Surrogate-model predictions

## wurtzite GaN in P63mc, Br on N's site next to Sr on Ga's site
surrogate hybrid DFT (HSE06) results
binding energy (positive if they attract) (between neutral defects): 3.2 eV

## β-gallia in C2/m, #12, zinc substitutional on gallium complexed with a bromine substitutional on oxygen
ML-predicted hybrid DFT (HSE06) results
binding energy (positive if they attract) (Fermi level at the host's own trapped hole's level): 0.3 eV

## sapphire (aluminium oxide), magnesium substitutional on aluminum complexed with a magnesium substitutional on aluminum
ML-predicted hybrid DFT (HSE06) results
binding energy (positive if they attract) (Fermi level at the conduction band's bottom): -0.51 eV

## baddeleyite-type hafnium dioxide, hydrogen interstitial complexed with a tin substitutional on hafnium
ML-estimated hybrid DFT (HSE06) results
binding energy (positive if they attract) (Fermi level at mid-gap): 0.1 eV

## 3C-carborundum in F-43m, #216, lithium interstitial complexed with a silicon vacancy
ML-estimated hybrid DFT (HSE06) results
binding energy (positive if they attract) (between neutral defects): 2.84 eV

## HfZrO4 in Pc, Ba on Zr's site next to Li on Zr's site, an ordered alloy
estimated hybrid DFT (HSE06) results
binding energy (positive if they attract) (Ba_Zr(0) + Li_Zr(0) → Ba_Zr–Li_Zr(0)): 1.95 eV

## alpha-quartz silicon dioxide in P3221, #154, copper interstitial complexed with a phosphorus substitutional on silicon
ML-hybrid DFT (HSE06) results
binding energy (positive if they attract) (between neutral defects): 3.88 eV

## tetragonal rutile stannic oxide, oxygen vacancy complexed with a chlorine substitutional on oxygen
ML-estimated hybrid DFT (HSE06) results
binding energy (positive if they attract) (Fermi level at the conduction band's bottom): 0.42 eV

## c-elemental silicon, cobalt interstitial complexed with a substitutional tellurium dopant
ML-estimated hybrid DFT (HSE06) results
binding energy (positive if they attract) (Te_Si(0) + Co_i(0) → Te_Si–Co_i(0)): 0.45 eV